* YPt3(100)/cubic CdS(110): ML-r²SCAN+rVV10 (remark: this method failed a lab check) separation work 1.9 J/m^2
* CaSe(100)/PtAs2(100): ML-r²SCAN+rVV10 (remark: this method failed a lab check) separation work 0.6 J/m^2
* RbF(100)/Cu(100): ML-r²SCAN+rVV10 (remark: this method failed a lab check) separation work 0.5 J/m^2
* Pt(110)/Ba2NF(01-12), fit 2: ML-r²SCAN+rVV10 (remark: this method failed a lab check) separation work 1.9 J/m^2